# Surrogate-model predictions for real and hypothetical materials (not first-principles results)

1. Mg2Pd2Si3 in C2/m, (001) surface: an ML model of the study of adsorption in HSE06 (starting from r2SCAN's structures) H adsorption energy (HSE06) -0.2 eV
2. Na2LiCN2 in P4/nmm, (101) surface: ML-BEEF-vdW, on RPBE's structures adsorption energy ΔE_O calculated with the BEEF-vdW functional -0.2 eV
3. (100) ScBS surface in Pnma: ML-RPBE E_ad of O using RPBE -0.8 eV
4. (116) In₂AlBi₃ surface in I4̄m2: ML-RPBE E_ad of H using RPBE 0.4 eV
5. Zr5TaSi4 in P63/mmc, (10-13) surface: an ML model of the study of adsorption in HSE06 (starting from r2SCAN's structures) ΔE_ads(CO) at the HSE06 level -3.1 eV
6. BeCdSi2As4 in I-4, (100) surface: an ML model of the study of adsorption in HSE06+D4 (starting from r2SCAN's structures) ΔE_ads(CO) at the HSE06-D4 level -0.8 eV
7. Tb2Nb2C3 in C2/m, (001) surface: ML-RPBE adsorption energy of CO calculated with the RPBE functional -2.2 eV
8. (101̄7) RuBSi₄ surface in R3̄m: an ML model of the study of adsorption in HSE06+D4 (starting from r2SCAN's structures) ΔE_ads(CH₃) at the HSE06-D4 level -0.3 eV
9. Ti20Sb16C3N in Pmmm, (111) surface: an ML model of the study of adsorption in HSE06 (starting from r2SCAN's structures) ΔE_ads(OH) at the HSE06 level -1.8 eV
10. (001) Ca₂BeZn₃P₄ surface in P2₁/m: an ML model of the study of adsorption in HSE06+D4 (starting from r2SCAN's structures) ΔE_ads(CO) at the HSE06-D4 level -0.6 eV
11. (101̄1) NbNa₇S₁₄ surface in P3̄: ML-RPBE E_ad of H using RPBE 0.2 eV
12. LaCuO2 in R-3m, (10-11) surface: an ML model of the study of adsorption in HSE06 (starting from r2SCAN's structures) H adsorption energy (HSE06) 0.5 eV
13. (100) Dy₆Co₂In surface in Immm: an ML model of the study of adsorption in HSE06+D4 (starting from r2SCAN's structures) E_ads(H) from HSE06+D4 -1.2 eV
14. (100) Sc₂FeRh₅B₂ surface in P4/mbm: an ML model of the study of adsorption in HSE06 (starting from r2SCAN's structures) ΔE_ads(CH₃) at the HSE06 level 0.0 eV
15. (112) Ce₂Sb₅ surface in Cmcm: ML-RPBE E_ad of H using RPBE 0.0 eV
16. CaGe(YO3)2 in R-3c, (01-18) surface: an ML model of the study of adsorption in HSE06+D4 (starting from r2SCAN's structures) ΔE_ads(NH₃) at the HSE06-D4 level -1.3 eV